Machine-learning estimates, not calculations

Q: What does ML-estimated r2SCAN+rVV10 give for cubic YZn (110) with a hexagonal Y₅Si₃ (101̄0) overlayer?
A: The work of separation is 2.51 J/m2.

Q: What does ML-estimated r2SCAN+rVV10 give for R-3m LiPb(11-20) on I4/mmm SrGa4(101)?
A: The work of separation is 1.15 J/m2.

Q: What does ML-estimated r2SCAN+rVV10 give for cubic KF (100) with a cubic NdZn (111) overlayer (remark: this method failed a lab check: work of separation)?
A: The work of separation is 0.56 J/m2.

Task: estimate the ML-estimated r2SCAN+rVV10 result for P-6m2 WC(10-11) on Fddd TiGe2(111).
Answer: work of separation 3.27 J/m2

Q: What does ML-estimated r2SCAN+rVV10 give for rhombohedral Ni₃S₂ (011̄2) with a tetragonal FePt (001) overlayer?
A: The work of separation is 3.65 J/m2.

Q: What does ML-estimated r2SCAN+rVV10 give for monoclinic HgCdO₂ (111̄) with a tetragonal KAgO (110) overlayer?
A: The work of separation is 0.61 J/m2.

Task: estimate the ML-estimated r2SCAN+rVV10 result for cubic ScS (100) with a hexagonal Nb₅N₆ (0001) overlayer.
Answer: work of separation 1.31 J/m2

Task: estimate the ML-estimated r2SCAN+rVV10 result for R-3c LaCuO3(01-12) on P-43m Cu3NbS4(100) (remark: this method failed a lab check: work of separation).
Answer: work of separation 1.07 J/m2

Q: What does ML-estimated r2SCAN+rVV10 give for orthorhombic BaCu₂Se₂ (001) with a TaN (101̄0) [P6̄2m] overlayer (remark: this method failed a lab check: work of separation)?
A: The work of separation is 2.59 J/m2.

Task: estimate the ML-estimated r2SCAN+rVV10 result for cubic ZnAl₂O₄ (100) with an orthorhombic Sr₂Ta₂O₇ (010) overlayer.
Answer: work of separation 1.29 J/m2

Task: estimate the ML-estimated r2SCAN+rVV10 result for sinoite-structured Si₂N₂O (110) covered by W (110) (remark: this method failed its lab check).
Answer: work of separation 2.43 J/m2

Task: estimate the ML-estimated r2SCAN+rVV10 result for cubic NbO (100) with an orthorhombic TiB (001) overlayer.
Answer: work of separation 5.89 J/m2

Task: estimate the ML-estimated r2SCAN+rVV10 result for NiAl(110) on V2C(110) (ζ-Fe2N structure) (remark: this method has passed no lab check, and failed one on pairs that react).
Answer: work of separation 3.59 J/m2

Task: estimate the ML-estimated r2SCAN+rVV10 result for P-421c Pd4Se(100) on Pm-3m LuMg(110).
Answer: work of separation 4.45 J/m2

Task: estimate the ML-estimated r2SCAN+rVV10 result for Ir(001) on Ta2O5(111) (B-type pentoxide structure) (remark: this method failed a lab check: a work of adhesion's change between two substrates).
Answer: work of separation 1.39 J/m2

Q: What does ML-estimated r2SCAN+rVV10 give for Pbcn Mo2C(010) on P6222 NbSi2(10-11)?
A: The work of separation is 4.29 J/m2.

Q: What does ML-estimated r2SCAN+rVV10 give for tetragonal AgGaSe₂ (101) with a cubic Cu (100) overlayer (remark: this method failed a lab check: work of separation)?
A: The work of separation is 1.49 J/m2.

Task: estimate the ML-estimated r2SCAN+rVV10 result for C2/m NbSb2(10-1) on P4/mmm MnIr(101).
Answer: work of separation 2.19 J/m2

Q: What does ML-estimated r2SCAN+rVV10 give for tetragonal Sr₂Nb₅O₉ (001) with a cubic HfC (100) overlayer?
A: The work of separation is 1.24 J/m2.

Q: What does ML-estimated r2SCAN+rVV10 give for cubic TiRe (111) with a trigonal Ti₃O (0001) overlayer?
A: The work of separation is 5.46 J/m2.

Task: estimate the ML-estimated r2SCAN+rVV10 result for trigonal Ta₂N (0001) with a cubic Li (110) overlayer.
Answer: work of separation 2.92 J/m2

Q: What does ML-estimated r2SCAN+rVV10 give for Pm-3n Nb3Te(111) on P42/nmc ZrO2(101) (remark: this method failed a lab check: work of separation)?
A: The work of separation is 1.82 J/m2.

Q: What does ML-estimated r2SCAN+rVV10 give for I4/mcm Ta2Ni(101) on R-3m RbDyS2(10-14) (remark: this method failed a lab check: work of separation)?
A: The work of separation is 1.91 J/m2.

Q: What does ML-estimated r2SCAN+rVV10 give for TiO₂ (100) (rutile type) covered by Sb (0001) (remark: this method failed a lab check: a work of adhesion's change between two substrates)?
A: The work of separation is 0.28 J/m2.

Q: What does ML-estimated r2SCAN+rVV10 give for orthorhombic MoP₂ (111) with an orthorhombic Ga (001) overlayer?
A: The work of separation is 1.64 J/m2.

Q: What does ML-estimated r2SCAN+rVV10 give for tetragonal BaMoO₄ (101) with a cubic LiH (100) overlayer?
A: The work of separation is 0.48 J/m2.

Q: What does ML-estimated r2SCAN+rVV10 give for tetragonal NbIr (100) with a hexagonal Ti (101̄1) overlayer?
A: The work of separation is 5.87 J/m2.

Q: What does ML-estimated r2SCAN+rVV10 give for hexagonal TaB₂ (101̄1) with a cubic K (110) overlayer?
A: The work of separation is 0.97 J/m2.

Task: estimate the ML-estimated r2SCAN+rVV10 result for monoclinic MgWO₄ (010) with a cubic ScRh₃ (110) overlayer (remark: this method failed a lab check: work of separation).
Answer: work of separation 1.18 J/m2

Task: estimate the ML-estimated r2SCAN+rVV10 result for orthorhombic BaSiO₃ (001) with a cubic PtIn₂ (111) overlayer (remark: this method failed a lab check: work of separation).
Answer: work of separation 0.58 J/m2

Q: What does ML-estimated r2SCAN+rVV10 give for hexagonal WC (101̄0) with a cubic NdTe (100) overlayer?
A: The work of separation is 2.24 J/m2.

Task: estimate the ML-estimated r2SCAN+rVV10 result for hexagonal TaSi₂ (101̄0) with a tetragonal NbAs (001) overlayer.
Answer: work of separation 4.33 J/m2